Machine-learning estimates, not calculations

- baddeleyite-type HfO2, W_Hf-Li_i pair: surrogate HSE06 (remark: shallow levels aren't counted) ε(0/-2) referenced to the valence band edge 5.14 eV
- α-Al2O3, Si_Al substitutional defect and the Ag-on-Al substitution side by side: surrogate HSE06 (remark: shallow levels aren't counted) ε(0/-1) above the valence band maximum 1.82 eV
- 4H-SiC, 1NN complex of F on the C sublattice with one Cl atom in place of a host C atom: estimated HSE06 (remark: shallow levels aren't counted) 0/-1 charge-state transition energy above the VBM 2.91 eV
- α-quartz SiO2, Be on the Si site next to C on the O site: estimated HSE06 (remark: shallow levels aren't counted) +2/+1 charge-state transition energy above the VBM 2.88 eV